Machine-learning estimates, not calculations

{"formula": "diamond (carbon)", "case": "Al_C–O_i", "xc": "ML-estimated hybrid DFT (HSE06)", "binding energy (positive if they attract) (between neutral defects) [eV]": 2.07}
{"formula": "wurtzite GaN", "sg": "P63mc", "case": "Hf on Ga's site next to interstitial N", "xc": "surrogate hybrid DFT (HSE06)", "binding energy (positive if they attract) (between neutral defects) [eV]": 2.07}